ML estimates for possibly hypothetical materials (not simulated directly)

Compound & Theory & Interface dipole [eV] \\
\hline
Cmce KO(111) on Fm-3m CaO(100) & ML-r2SCAN+rVV10 & -1.16 \\
Pmc21 AlInN2(110) [wurtzite (10-10)] on R-3c InF3(0001) & ML-r2SCAN+rVV10 & -1.13 \\
P-3m1 Sb2Te(0001)/Pa-3 platinum diphosphide (100) & ML-r2SCAN+rVV10 & -0.96 \\
P63mc InN(10-10) on I4/mmm Sr3Ti2O7(001) & ML-r2SCAN+rVV10 & 2.45 \\
P-4m2 Ga2AsP(100) [zincblende (110)] on I4/mmm Ca4P2O(101), fit 2 & ML-r2SCAN+rVV10 & 2.27 \\
P4/mbm rubidium tetrafluoroaluminate (001)/I-4 CZTS(001), fit 3 & ML-r2SCAN+rVV10 & -1.18 \\
Pm-3m Cu3Au(100) on Fd-3m Si(111), fit 2 & ML-r2SCAN+rVV10 & -0.29 \\
Fm-3m sodium sulfide (111)/F-43m beryllium sulfide (110) & ML-r2SCAN+rVV10 & -0.41 \\
Pm-3m TiRu(100)/Fm-3m calcium selenide (100) & ML-r2SCAN+rVV10 & 1.20 \\
Fm-3m CoSi2(110) on P63mc CdS(11-20) & ML-r2SCAN+rVV10 & 0.28 \\
Pm-3m NdZn(110)/I4_1/a calcium molybdate (001) & ML-r2SCAN+rVV10 & -0.57 \\
Ima2 dicalcium aluminate (010)/R-3c alumina(0001), fit 3 & ML-r2SCAN+rVV10 & 0.32 \\
Im-3m tantalum(100)/F-43m aluminum arsenide (110) & ML-r2SCAN+rVV10 & -0.57 \\
Fm-3m potassium chloride (110)/Fm-3m sodium chloride (100) & ML-r2SCAN+rVV10 & -0.27 \\
R-3m RbTmS2(10-14)/Ia-3 yttrium oxide (110) & ML-r2SCAN+rVV10 & 0.99 \\
F-43m boron nitride (100)/R3c BiAlO3(11-20) & ML-r2SCAN+rVV10 & 0.87 \\
Fm-3m lutetium nitride (100)/P4/nmm tungsten trioxide (001) & ML-r2SCAN+rVV10 & -2.73 \\
P6_3/mmc tungsten disulfide (0001)/P6_3/mmc gallium(II) sulfide (0001) & ML-r2SCAN+rVV10 & 0.05 \\
R-3m NaErS2(10-14)/P6_3/mmc molybdenum diselenide (0001), fit 2 & ML-r2SCAN+rVV10 & -0.07 \\
Pmc21 InGaN2(010) [wurtzite (10-10)] on R-3m LiCoO2(0001) & ML-r2SCAN+rVV10 & 2.72 \\
Fd-3m Si(110) on R3c BiFeO3(11-20) & ML-r2SCAN+rVV10 & 0.34 \\
Immm LiC(011)/P6_3mc cadmium sulfide (0001)A, fit 2 & ML-r2SCAN+rVV10 & -1.12 \\
Pnma NdScO3(001) on Fm-3m K2Te(110), fit 2 & ML-r2SCAN+rVV10 & 0.78 \\
Fm-3m LiCl(100) on P21 Te2O5(100) & ML-r2SCAN+rVV10 & -0.48 \\